These calculated values have been blurred a little, so none is exact

Calculations on interstitial Au diffusion in HfZrO4 in Pc (ordered ferroelectric, charge -1) with approximate r2SCAN (remark: In r2SCAN a form with the displaced host atom further from the guest, or the host further rearranged, lies up to 0.1 eV below the lowest compact form) yield a migration energy (along [1 0 0]) of 1.08 eV.

With approximate r2SCAN, we obtain for the +4 state of Ti_i in YF3 in Pnma (orthorhombic) a migration barrier (along [0 1 0]) of 1.32 eV.

With approximate r2SCAN, we obtain for interstitial Zn atoms carrying total charge +2 in ZrO2 in P21/c (monoclinic) a migration barrier (within the (1 0 0) plane) of 1.96 eV.

With approximate r2SCAN, we obtain for the Sn_Si–V_Si complex carrying total charge 0 in Si (diamond-cubic) (remark: In r2SCAN, at the lowest form, the triplet lies only +0.04 eV from the closed shell before it relaxes, and it has a path only in the smaller cell) a migration barrier (in all three dimensions) of 1.87 eV.

Calculations on vacancy-assisted Ca on Y sites (with V_Y) carrying total charge -4 in rhombohedral YOF with approximate HSE06 (remark: The guest and the vacancy have formal charges of one sign, so they may repel, and be kept together only by the definition) yield a kinetic barrier to long-range diffusion (within the (0 0 1) plane) of 2.89 eV.

Calculations on Sn on interstitial sites carrying total charge 0 in HfO2 in P21/c (monoclinic) with approximate HSE06 yield a migration barrier (along [1 0 1]) of 2.13 eV.

Calculations on the P interstitial in charge state -1 in Cu2O in Pn-3m (cuprite) with approximate r2SCAN (remark: 1 of the search's elastic bands or relaxations gave no result, which could hide a lower path; In r2SCAN the search met a form with two or more host atoms on other elements' sites, 1.6 eV under the path's top; The lowest form's or the saddle's largest moves, in the smaller cell and then in HSE06, add up to over 0.8 Å, so HSE06's value is less sure) yield a diffusion barrier (in all three dimensions) of 1.86 eV.

Calculations on diffusing C interstitials in charge state -2 in CaF2 in Fm-3m (fluorite-type, unpaired electrons: 2) with approximate HSE06 (remark: In r2SCAN a form with the displaced host atom further from the guest, or the host further rearranged, lies up to 0.3 eV below the lowest compact form) yield a migration energy (within the (1 1 1) plane) of 0.76 eV.

With approximate r2SCAN, we obtain for the +2 state of S on the Se site paired with a Se vacancy in zinc-blende ZnSe a kinetic barrier to long-range diffusion (in all three dimensions) of 1.63 eV.

Calculations on Cl on the O site paired with a O vacancy with charge +3 in SnO2 in P42/mnm (rutile) with approximate r2SCAN yield a hopping barrier for long-range diffusion (in all three dimensions) of 1.68 eV.

Calculations on vacancy-assisted Te on Ge sites (with V_Ge), q = -2 in Ge (diamond-cubic) with approximate r2SCAN yield a migration barrier (in all three dimensions) of 0.96 eV.

Calculations on the -2 state of Cu on Mg moving with a neighbouring V_Mg in rock-salt MgO (unpaired electrons: 1) with approximate r2SCAN (remark: The lowest form has the vacancy as far from the guest as the definition allows, so they may repel, and be kept together only by the definition) yield a rate-limiting migration barrier (in all three dimensions) of 1.74 eV.

With approximate HSE06, we obtain for Ni migration by the interstitial mechanism in Sc2O3 in Ia-3 (bixbyite, charge +2, unpaired electrons: 2) a diffusion barrier (in all three dimensions) of 1.63 eV.

Calculations on interstitial B, q = -1 in SiO2 (α-quartz) with approximate r2SCAN (remark: The r2SCAN search in the smaller supercell gave a path whose top lies 0.4 eV above this path's highest saddle in that same cell) yield a migration barrier (in all three dimensions) of 2.37 eV.